Estimated by a model fitted to DFT

estimated HSE06 gives Ag substituting for Al and a single Se atom replacing As side by side in zinc-blende AlAs (space group F-43m) an association energy for Ag_Al(0) + Se_As(+1) → Ag_Al–Se_As(+1) of 0.43 eV.
ML-predicted HSE06 gives the N_Si-Fe_i pair in diamond cubic Si (space group Fd-3m) a complex binding energy for total charge 0 of 1.31 eV.
ML-predicted HSE06 predicts that La on Al's site next to Li on Al's site in α-Al2O3 has an association energy for La_Al(0) + Li_Al(-1) → La_Al–Li_Al(-1) of 0.94 eV.
ML-predicted HSE06 predicts that Ag on B's site next to Be on B's site in h-BN (space group P63/mmc) has a complex binding energy, Ag_B(+1) + Be_B(0) → Ag_B–Be_B(+1) of 1.53 eV.
ML-HSE06 gives Ca on Ga's site next to interstitial Fe in alpha-GaN a binding energy (positive if they attract) (Ca_Ga(-1) + Fe_i(0) → Ca_Ga–Fe_i(-1)) of 0.36 eV.
estimated HSE06 predicts that S on Si's site next to interstitial Li in 4H-SiC has a binding energy (positive if they attract) (S_Si(0) + Li_i(+1) → S_Si–Li_i(+1)) of 0.98 eV.
estimated HSE06 gives a single Ca atom replacing In immediately neighbouring the Cl-on-O substitution in bixbyite In2O3 a binding energy (positive if they attract) (between neutral defects) of 2.59 eV.
ML-predicted HSE06 gives F at an interstitial site and the Na_i defect on neighbouring sites in alpha-quartz SiO2 (space group P3221) a charge-conserving binding energy for F_i(-1) + Na_i(+1) → F_i–Na_i(0) of 1.41 eV.
ML-estimated HSE06 predicts that the As-on-Si substitution paired with the Ga-on-Si substitution at nearest-neighbour distance in β-Si3N4 has a stabilization energy of the pair in As_Si(+1) + Ga_Si(-1) → As_Si–Ga_Si(0) of 0.69 eV.
ML-estimated HSE06 gives the Ta_Hf-Li_i complex in m-HfO2 a fixed-charge binding energy for Ta_Hf(+1) + Li_i(+1) → Ta_Hf–Li_i(+2) of -0.13 eV.
ML-HSE06 predicts that a nearest-neighbor pair of a H interstitial and Ni substituting for Zn in wurtzite ZnO (space group P63mc) has a pair binding energy at total charge +1 of 0.28 eV.
ML-HSE06 predicts that an Y_Ga substitution paired with a Li atom at an interstitial site in crystalline InGaZnO4, with Ga and Zn ordered in rows has an energy released by the reaction Y_Ga(0) + Li_i(+1) → Y_Ga–Li_i(+1) of 0.11 eV.
surrogate HSE06 gives a single Mg atom replacing La and the V_O defect on neighbouring sites in hexagonal La2O3 a binding energy of the complex formed via Mg_La(-1) + v_O(0) → Mg_La–v_O(-1) of 0.04 eV.
surrogate HSE06 predicts that P on Zr's site next to interstitial Be in monoclinic ZrO2 has a binding energy (positive if they attract) (between neutral defects) of 2.27 eV.
ML-HSE06 gives one Si atom in place of a host Ga atom and one Cl atom in place of a host P atom side by side in zinc-blende GaP (space group F-43m) a binding energy of the pair in charge state -1 of 0.61 eV.
estimated HSE06 gives the Cl_O-Y_Ga complex in beta-Ga2O3 a binding energy (positive if they attract) (between neutral defects) of -0.15 eV.
ML-predicted HSE06 gives the N-on-Se substitution immediately neighbouring one Co atom in an interstitial position in bulk 2H-WSe2 a neutral-state association energy of 1.69 eV.
surrogate HSE06 predicts that a complex of N substituting for O and Ta in place of one Sc atom in cubic Sc2O3 has a binding energy for all-neutral constituents of 3.44 eV.
surrogate HSE06 gives Si on Te's site next to Y on Zn's site in sphalerite ZnTe an association energy for Si_Te(-2) + Y_Zn(+1) → Si_Te–Y_Zn(-1) of 0.98 eV.
ML-predicted HSE06 gives the nearest-neighbour configuration of the S_As substitutional defect and the La_In substitutional defect in CuAu-I ordered InGaAs2 (space group P-4m2) (an ordered alloy) a binding energy of the neutral pair of 0.24 eV.
surrogate HSE06 predicts that substitutional Al on the Mg sublattice paired with substitutional Zn on the Mg sublattice in rock-salt MgO has a charge-conserving binding energy for Al_Mg(+1) + Zn_Mg(0) → Al_Mg–Zn_Mg(+1) of 0.07 eV.